A fitted model's guesses for materials that may not exist.

Calculations on crystalline RuTc on an amorphous ZrO₂ substrate, interfacial oxygen 4.5 nm⁻² with ML-r²SCAN (remark: a learned potential made the glass) yield a unrelaxed work of separation of 2.23 J/m².
With ML-r2SCAN+rVV10, we obtain for amorphous 78MgO·22Sc₂O₃ (remark: a learned potential made the glass) a density of 3.32 g/cm³.
With ML-HSE06 + spin-orbit coupling, we obtain for Hg0.5625Mg0.4375Se0.1875Te0.8125/MgTe on CdTe(001) (remark: this method failed a lab check) a hole barrier from the first layer into the second of 0.63 eV.
With ML-r2SCAN with HSE06 band edges, we obtain for V on Hf's site in Sr7Hf(BO3)6 in R-3 (remark: further charges may be stable) a transition level above valence band (+1/0) of 1.79 eV.
With ML-r2SCAN+rVV10, we obtain for amorphous Hf₀.₉₆Al₀.₀₄O₁.₀₉₅N₀.₅₉ (remark: a learned potential made the glass) a density of 9.80 g/cm³.
With ML-r²SCAN, we obtain for the (1 0 0) face of BaCrO₄ (barium chromate) in Pnma a surface energy of 0.44 J/m².
Calculations on amorphous Ge₄₄Sb₁₄Te₂₁S₂₁ with ML-r2SCAN+rVV10 (remark: a learned potential made the glass) yield a density of 4.94 g/cm³.
Calculations on KLaNb₄O₁₂ in Amm2 with ML-HSE06 yield a predicted band gap of 3.28 eV.
Calculations on LaBi₆Se₂ in P3̄m1 with ML-PBEsol + spin-orbit coupling yield a resistivity at 300 K of 95 μΩ cm.
Calculations on bilayer SiH with ML-r2SCAN+rVV10 (remark: this method failed a lab check) yield a work of separation of 0.155 J/m².
With ML-r2SCAN+rVV10, we obtain for C21H12 in R3c a mean lattice thermal conductivity with one isotope of each element at 300 K by the Boltzmann equation in r2SCAN of 2.40 W/(m K).
With ML-r²SCAN, we obtain for LuSF in P4/nmm a static dielectric constant of 16.7.